At the ML-r2SCAN+rVV10 level, amorphous boron aluminum lithium oxide (B$_{0.42}$Al$_{0.33}$Li$_{0.25}$O$_{1.25}$) (remark: a learned potential made the glass) shows a density ρ of 2.35 g/cm3. At the ML-r2SCAN+rVV10 level, amorphous Sn53Ge23In12Ga12 oxide (remark: a learned potential made the glass) shows a density ρ of 6.02 g/cm3.